Estimates, from a fitted model

# ML-estimated band gap E_g [eV]; ML-estimated melting point [kelvin]; ML-estimated hardness [gigapascals]; ML-estimated bulk modulus B [GPa]; ML-estimated total thermal conductivity [W/(m K)]
Cs0.97K0.03LaGeS4 is 3.53 1314 2.02 22.9 0.92
Rb₅SbS₃I₂ (space group #58) is 2.70 861 0.61 13.1 0.461
EuGa₂As₂O₇ is 3.14 1298 4.43 62 2.11
Tl₄V₂S₁₁ is 1.52 831 1.08 23.9 0.76
AgLaO₂ is 3.60 1956 3.76 94 4.75
Sr2Bi0.05Si0.95Se4 is 2.62 1430 2.32 36.2 0.76
Ca0.99Sr0.01H2O2 is 6.59 1026 2.78 33.2 13.2
Ba3CuTa2O9 (space group P-3m1) is 2.80 2170 10.0 138 2.50
Mg₀.₃Cu₀.₇Ti₂O₅ is 2.18 1744 9.5 164 2.64
Al₀.₇₅B₀.₂₅H₁.₈₈ is 4.04 662 3.53 28.2 4.32
N0.08C0.92 is 2.10 1777 36.8 116 68
Zn0.91Ca0.09O is 3.30 1897 4.93 131 8.2
Yb₃B₅O₁₂ is 4.68 1902 15.0 171 7.6
Er₁.₃Pr₀.₇S₃ is 2.38 1893 3.45 79 1.53
CsPbBr₁.₄₂Cl₁.₅₈ (space group #62) is 2.62 768 0.454 17.7 0.308
Ga₂O₂.₉₅Mo₀.₀₅ is 4.60 1980 13.6 186 9.8
Na₂Hf₂Hg₃S₈ is 2.39 1071 1.55 37.4 0.71
RbLa₂Ag₃Te₅ is 1.37 1240 1.34 32.1 0.56
Ba2VCoO6 is 1.44 1647 6.0 88 2.02
KLaS₃ is 2.69 1203 1.74 33.3 1.37
PrSO₄ is 7.10 1418 3.87 90 3.03
Lu0.57Tm0.43VO4 is 3.64 1987 7.1 142 6.3
Li₁₀Er₃Ga₃S₁₄ is 3.36 1398 3.11 49.9 2.04
Cs₂NaYbCl₆ is 3.96 1049 1.21 22.1 0.98